ML-DFT-r2SCAN gives the Mo3La/amorphous Al2O3 interface (remark: a learned potential made the glass) an ideal work of separation with unrelaxed surfaces of 2.32 J/m^2. ML-DFT-r2SCAN predicts that the (001) surface of Y7Ac3O10Cl10 (No. 6) has a surface energy γ of 0.21 J/m^2. ML-DFT-r2SCAN predicts that Sr2Rh4GaGe3 (P-4m2) has a shear modulus G of 42.8 GPa. ML-DFT-r2SCAN predicts that Ca2MgRh4As3 (No. 115) has a shear modulus G of 41.0 GPa.